Surrogate-model predictions (not first-principles results):

Crystal; Symmetry; Method; Ratio of absorption cross-section to particle volume for a small sphere suspended in water at wavelengths of 400 to 700 nm [μm²/μm³]
orthorhombic Pd2Cu3Zn3Sc2; Pmm2; ML-DFT-r2SCAN; 22
orthorhombic Sn2Zn6Ag; Immm; ML-DFT-r2SCAN; 8.3
hexagonal AlMg3Ca; P6/mmm; ML-DFT-r2SCAN; 14
tetragonal In2Pd9La; P4/mmm; ML-DFT-r2SCAN; 15
tetragonal Ba3Fe4SnSb2Rh6; I4/mmm; ML-r²SCAN+rVV10; 16
monoclinic Cu2Y3Si4; C2/m; ML-DFT-r2SCAN; 16
monoclinic Tc2Th9As5S; P21/m; ML-DFT-r2SCAN; 13
Sr3Sn4Ru2Rh2; Pmmm; ML-DFT-r2SCAN; 22
tetragonal SnPt4Fe5; P4/mmm; ML-DFT-r2SCAN; 14
hexagonal Zn4AuBi; P6/mmm; ML-DFT-r2SCAN; 11
hexagonal Ir9Ni2N; P63/mmc; ML-DFT-r2SCAN; 8.9
SrCa2Zn2Ag2; R-3m; ML-DFT-r2SCAN; 42
Sc2Ti3In3Co7Sn; Fm-3m; ML-DFT-r2SCAN; 11
tetragonal AuIr2Ba2; P4/mbm; ML-DFT-r2SCAN; 14
orthorhombic Pt3Pd5NiMn2; Cmcm; ML-DFT-r2SCAN; 14
hexagonal ZrZnSc; P-6m2; ML-DFT-r2SCAN; 17